{"formula": "Ag3VS4 (silver vanadium sulfide)", "sg": "P-43m", "xc": "ML-r²SCAN", "crystal binding energy relative to isolated atoms [eV atom⁻¹]": 3.7}
{"formula": "Rh7SnSi2 (rhodium tin silicide)", "sg": "I4/mmm", "xc": "ML-r²SCAN", "crystal binding energy relative to isolated atoms [eV atom⁻¹]": 5.6}
{"formula": "Ca-In-Bi-Au compound Ca49In9BiAu15", "sg": "I-4m2", "xc": "ML-r²SCAN+rVV10", "crystal binding energy relative to isolated atoms [eV atom⁻¹]": 3.1}
{"formula": "Mg-V-Be compound MgVBe4", "sg": "P6/mmm", "xc": "ML-r²SCAN", "crystal binding energy relative to isolated atoms [eV atom⁻¹]": 3.7}
{"formula": "Mo4RuOsSi2 (molybdenum ruthenium osmium silicide)", "sg": "I-4m2", "xc": "ML-r²SCAN", "crystal binding energy relative to isolated atoms [eV atom⁻¹]": 6.0}
{"formula": "L21 Ni2NbAl", "xc": "ML-r²SCAN", "crystal binding energy relative to isolated atoms [eV atom⁻¹]": 5.3}
{"formula": "Nb-Ni-Pd compound NbNiPd6", "sg": "Fmmm", "xc": "ML-r²SCAN", "crystal binding energy relative to isolated atoms [eV atom⁻¹]": 4.7}
{"formula": "CsRbBa2V2S8", "sg": "R-3m", "xc": "ML-r²SCAN+rVV10", "crystal binding energy relative to isolated atoms [eV atom⁻¹]": 4.5}
{"formula": "Co-Rh-Pt compound Co5RhPt4", "sg": "P4/mmm", "xc": "ML-r²SCAN", "crystal binding energy relative to isolated atoms [eV atom⁻¹]": 5.3}
{"formula": "Al7TlZn12Ag4As16", "sg": "P2/m", "xc": "ML-r²SCAN", "crystal binding energy relative to isolated atoms [eV atom⁻¹]": 2.8}
{"formula": "Sn-Cr-Y compound SnCrY2", "sg": "R-3m", "xc": "ML-r²SCAN", "crystal binding energy relative to isolated atoms [eV atom⁻¹]": 4.1}
{"formula": "Y2Ag2Te3S", "sg": "Cm", "xc": "ML-r²SCAN", "crystal binding energy relative to isolated atoms [eV atom⁻¹]": 4.2}
{"formula": "CuZn7", "sg": "Pma2", "xc": "ML-r²SCAN", "crystal binding energy relative to isolated atoms [eV atom⁻¹]": 1.8}
{"formula": "YTeCl", "sg": "Pmmn", "xc": "ML-r²SCAN", "crystal binding energy relative to isolated atoms [eV atom⁻¹]": 4.6}
{"formula": "Y12Ge5O28", "sg": "P1", "xc": "ML-r²SCAN+rVV10", "crystal binding energy relative to isolated atoms [eV atom⁻¹]": 6.7}
{"formula": "LiRbPuCl6 (lithium rubidium plutonium chloride)", "sg": "P-31c", "xc": "ML-r²SCAN+rVV10", "crystal binding energy relative to isolated atoms [eV atom⁻¹]": 3.8}
{"formula": "Pt-Cd-Al compound Pt15CdAl8", "sg": "I-4m2", "xc": "ML-r²SCAN", "crystal binding energy relative to isolated atoms [eV atom⁻¹]": 5.7}
{"formula": "PN2H", "sg": "P2/c", "xc": "ML-r²SCAN", "crystal binding energy relative to isolated atoms [eV atom⁻¹]": 4.2}
{"formula": "Ni26Pt4Au2GaSb30B", "sg": "Pm", "xc": "ML-r²SCAN", "crystal binding energy relative to isolated atoms [eV atom⁻¹]": 3.9}
{"formula": "Ca8Zn2Ge", "sg": "C2", "xc": "ML-r²SCAN", "crystal binding energy relative to isolated atoms [eV atom⁻¹]": 2.3}
{"formula": "Ga2In2Ge (gallium indium germanide)", "sg": "I-4", "xc": "ML-r²SCAN+rVV10", "crystal binding energy relative to isolated atoms [eV atom⁻¹]": 3.0}
{"formula": "Ag5Bi4Se4S5", "sg": "I4/mmm", "xc": "ML-r²SCAN+rVV10", "crystal binding energy relative to isolated atoms [eV atom⁻¹]": 3.2}
{"formula": "Ni12B4Ir6RuRh", "sg": "P31m", "xc": "ML-r²SCAN", "crystal binding energy relative to isolated atoms [eV atom⁻¹]": 5.7}
{"formula": "RbBaSr2MnFe3O10", "sg": "Imm2", "xc": "ML-r²SCAN", "crystal binding energy relative to isolated atoms [eV atom⁻¹]": 5.1}